| formula | space group | case | functional | remark | result |
|---|---|---|---|---|---|
| ScFeO | R-3m, rhombohedral | - | ML-DFT (r2SCAN) | - | plasma frequency 2.05 eV |
| YGaSnO5 | P31m, trigonal | Y_i defect, under the most favorable growth conditions for the defect | ML-r²SCAN with HSE06 band edges | further charges may be stable | formation energy ΔEf with the Fermi level at the center of the bandgap 1.50 eV |
| amorphous Ti0.9P0.1O2.05–InGaP2 interface | - | - | ML-r²SCAN with hybrid band edges | a learned potential made the glass; this method failed a lab check | conduction-band edge of Ti0.9P0.1O2.05 above that of InGaP2 0.77 eV |
| NaMn2As3O10 | P-1, triclinic | - | ML-r²SCAN+U | - | enthalpy of formation -1.74 eV per atom |